Every entry in this file is a machine-learned estimate of what the listed functional would return, not a calculated or measured result. Some random noise has been added.

When the In(101)/TeO2(101) (paratellurite structure) stack with Si at 12.8 atoms per nm² between the layers (remark: this method failed a lab check: a work of adhesion's change between two substrates) is treated with ML-estimated r2SCAN+rVV10, the relaxed work of adhesion is 1.23 J/m2.
Here the bulk-to-interface segregation energy for an interstitial Fe atom located at the Si(110)/SrSi boundary (remark: an idealized interface) is given by ML-estimated r2SCAN as about -2.15 eV.
Note on Bi(0001) on Mo2N(100) (anti-anatase structure) with Cl impurities at 1.3e15 cm⁻² between them (remark: not checked against measurements): interfacial work of separation with ML-estimated r2SCAN is about 0.80 J/m².
The film-substrate work of separation (including relaxation, with the impurity remaining on the surface where it is more stable) that ML-estimated r2SCAN assigns to an interface holding a sheet density of 6.5e14 B atoms per cm² between Zn(0001) and rutile-type TiO2(110) (remark: not checked against measurements) is 0.6 J/m2.
For reference, the ML-estimated HSE06 binding energy (neutral pair relative to its separate neutral parts, positive if bound) for one N atom in an interstitial position next to one S atom in an interstitial position in α-Al2O3 is about 3.1 eV.
Property: neutral-interstitial binding energy; system: Ge (Fd-3m) containing Fe at an interstitial site attached to a complex of one vacancy and two Be on adjoining lattice sites; ML-estimated HSE06 value: 2.7 eV.
In this work, the relaxed work of separation (impurity left on the energetically preferred surface) for Pt(111) on rutile-type IrO2(110) with 1.4e15 Al atoms per square centimetre where the two meet (remark: not checked against measurements) at the ML-estimated r2SCAN level is about 3.2 J/m2.
Estimated interfacial work of separation (both surfaces relaxed, impurity retained by the one that binds it more strongly) for Cd(0001) bonded to Al2O3(100) (β-gallia structure) with 6.1e14 atoms/cm² of S in between (remark: this method failed a lab check: a work of adhesion's change between two substrates) (ML-estimated r2SCAN+rVV10): about 0.3 J/m².
For reference, the ML-estimated HSE06 neutral-pair binding energy (positive when the pair is more stable than its separate neutral parts) for the first-neighbour pair formed by one Mg atom in place of a host Si atom and the vanadium-on-Ge substitution in SiGe (F-43m) is 1.88 eV.
We report the ML-estimated HSE06 neutral-pair binding energy (positive when the pair is more stable than its separate neutral parts) for B at an interstitial site and an extra N atom between lattice sites side by side in monoclinic HfO2 as 5.16 eV.
Method: ML-estimated HSE06; property: trapping energy (energy released when the neutral cluster binds one more neutral interstitial); structure: Ge containing one Fe atom in an interstitial position attached to a vacancy with one Bi on neighbouring lattice sites; value: 3.1 eV.
As for a substitutional B atom in the interfacial region of Er5Si3/Si(001) (remark: an idealized interface), the dopant segregation energy (best interface site relative to the semiconductor interior, negative if the interface is preferred) with ML-estimated r2SCAN comes out at -0.6 eV.
